{"compound": "AcNpO6H2", "space_group": "P-1, No. 2", "method": "ML-PBEsol+U", "static relative permittivity": 11.8}
{"compound": "ZrGdF7", "space_group": "P21, No. 4", "method": "ML-r2SCAN+rVV10", "formation energy per atom [eV per atom]": -3.92}
{"compound": "In16Au10Mg5", "space_group": "P63/m, No. 176", "method": "ML-r2SCAN", "bulk elastic modulus [GPa]": 72}
{"compound": "BaRh2Au2", "space_group": "I4/mmm", "method": "ML-r2SCAN", "bare plasma frequency ωpl [eV]": 3.15}
{"compound": "In3C2", "space_group": "P-1", "method": "ML-r2SCAN", "formation energy per atom [eV per atom]": -0.01}
{"compound": "(0001)-oriented LiNbO3-type magnesium metasilicate surface", "method": "ML-r2SCAN", "VBM depth below vacuum [eV]": 5.67}
{"compound": "HoAs3", "space_group": "Pm-3m", "method": "ML-r2SCAN", "room-temperature resistivity [μΩ·cm]": 28.7}
{"compound": "YC2 on AlN(000-1)", "method": "ML-r2SCAN with HSE06 band edges", "remark": "this method failed a lab check", "barrier height ΦBn [eV]": 2.65}
{"compound": "Ta2MgN4", "space_group": "P2/c, No. 13", "method": "ML-r2SCAN", "effective mass of holes [m_0]": 0.78}
{"compound": "amorphous Sb64Si16S20", "method": "ML-r2SCAN with HSE06's shift", "remark": "a learned potential made the glass; this method failed a lab check", "estimated Tauc band gap [eV]": 0.32}
{"compound": "(20-1)-oriented Ba3SrNi3Te8W2 surface", "space_group": "Cc, No. 9", "method": "an ML model of the study of adsorption in HSE06 (starting from r2SCAN's structures)", "H adsorption energy (HSE06) [eV]": -0.31}
{"compound": "Be2ZrGeB4O12", "space_group": "P-1, No. 2", "method": "ML-evGW0", "estimated band gap Eg [eV]": 7.52}
{"compound": "Nb4Ag2O11", "space_group": "R-3c, No. 167", "system": "300 K", "method": "ML-r2SCAN", "lattice thermal conductivity κl in the absence of isotopic disorder [W m⁻¹ K⁻¹]": 1.37}
{"compound": "Ni8PTe7", "space_group": "R3m", "system": "(11-26) surface", "method": "ML-BEEF-vdW, on RPBE's structures", "CO adsorption energy (BEEF-vdW) [eV]": -0.90}
{"compound": "a-Hf0.6Al0.4O1.8 deposited on single-layer MoS2", "method": "ML-r2SCAN with hybrid band edges", "remark": "a learned potential made the glass; this method failed a lab check", "ΔEc (Hf0.6Al0.4O1.8 relative to MoS2) [eV]": 2.39}
{"compound": "Co4Ba6O13", "space_group": "C2/m, No. 12", "method": "ML-r2SCAN+U", "formation energy per atom [eV per atom]": -2.17}
{"compound": "(101)-oriented Pd3Nb4TaMg2 surface", "space_group": "Imma, No. 74", "method": "ML-PBEsol", "workfunction [eV]": 4.01}
{"compound": "In0.75Ga0.25As0.8125Sb0.1875/Al0.8125Ga0.1875As0.125Sb0.875 heterojunction (substrate: InAs(001))", "method": "ML-HSE06 + SOC", "remark": "this method failed a lab check", "CBM of Al0.8125Ga0.1875As0.125Sb0.875 relative to In0.75Ga0.25As0.8125Sb0.1875 [eV]": 1.28}
{"compound": "amorphous Hf63Al27Co10 oxynitride with 5% N", "method": "ML-r2SCAN+rVV10", "remark": "a learned potential made the glass", "Young's modulus of elasticity [GPa]": 151}
{"compound": "TlGaNa2Te2Se2", "space_group": "Pc, No. 7", "method": "ML-HSE06+D3", "estimated band gap Eg [eV]": 1.66}
{"compound": "BaNbO4", "space_group": "Pbcn", "system": "interstitial Nb", "method": "ML-DD-RSH-CAM", "remark": "further charges may be stable", "acceptor ionization energy (0/1-) [eV]": 5.42}
{"compound": "AgPt9Hf2", "space_group": "P4/mmm, No. 123", "method": "ML-r2SCAN", "shear modulus [GPa]": 89}
{"compound": "Ti2Ga6O13", "space_group": "R-3, No. 148", "method": "ML-r2SCAN", "shear modulus [GPa]": 88}
{"compound": "Au3Zn on In2AsP(001)", "method": "ML-r2SCAN with HSE06 band edges", "remark": "this method failed a lab check", "barrier height ΦBn [eV]": 0.08}